# Learned estimates of DFT results for possibly hypothetical materials (not simulated directly)

a film of VPt on ZnS(110) was studied in ML-r2SCAN with HSE06 band edges (remark: this method failed a lab check), where its electron barrier height equals 1.36 eV.
The (001) surface plane of tetragonal LaBiOS₂ was studied in ML-r2SCAN+rVV10, where its surface energy equals 0.33 J/m².
a crystalline Rh electrode on amorphous ZrO₂, interfacial oxygen 4.5 nm⁻² was studied in ML-r2SCAN (remark: a learned potential made the glass; this method failed a lab check), where its effective work function (EWF) equals 5.47 eV.
a film of MoIr on Ga₂AsP(110) was studied in ML-r2SCAN, where its interfacial energy per unit area (γ_int) equals 1.11 J/m².
ordered Zn₀.₅CdHg₀.₅Ru₂O₅ (P1̄, triclinic) was studied in ML-r2SCAN+U and HSE06, where its static dielectric constant κ equals 13.4.
amorphous Sn48Al27Y16Ga9 oxide was studied in ML-r2SCAN (remark: a learned potential made the glass), where its static k value equals 13.6.
amorphous Ru69Ti19Si12 oxide was studied in ML-r2SCAN (remark: a learned potential made the glass), where its estimated energy gap including band tails equals 2.32 eV.
a-SiO₂/(Be,Yb)O_x/a-HfO₂ (Be:Yb = 50:50 in the interlayer) was studied in ML-r2SCAN (remark: a learned potential made the glass; this method failed a lab check; the HfO2 is largely crystalline), where its Vth change equals -0.139 V.
The (211) surface plane of Ti₈Ag₂₁Te₄W (Imm2, orthorhombic) was studied in ML-r2SCAN, where its surface energy equals 0.97 J/m².
The (010) surface of Sr6TaZn22Ge3Rh3 (Cm) was studied in ML-r2SCAN, where its surface energy equals 0.97 J/m².
Within ML-r2SCAN, N₈RuPt (P3̄m1, trigonal) is found to have a modulus of rigidity (G) of 38.5 GPa.
Within ML-HSE06, H₇C₉IN₄O₂ (P4₁2₁2, tetragonal) is found to have an estimated band-gap energy of 3.65 eV.
Sr₃Cd₂CuBi₂O₁₂ (R3m, rhombohedral) was studied in ML-r2SCAN, where its formation energy from the elements equals -1.59 eV atom⁻¹.
Within ML-r2SCAN with HSE06's shift, amorphous YZrScTiOx (Y:Zr:Sc:Ti = 44:24:22:10) (remark: a learned potential made the glass; this method failed a lab check) is found to have an estimated optical band gap (Tauc) of 4.65 eV.
SrGe₄O₉ (P321, trigonal) was studied in ML-r2SCAN, where its electron band mass equals 0.38 mₑ.
Within ML-r2SCAN with HSE06 band edges, Au on Mg's site in MgS (Fm-3m) (in the growth that favours it most) (remark: further charges may be stable) is found to have a defect formation enthalpy with the Fermi energy at midgap of 1.24 eV.